Task: estimate the ML-r2SCAN+rVV10 and r2SCAN result for Rb2Al10Cu3Ag5Se20 in I-4, tetragonal.
Answer: largest shear d 7.9 pC/N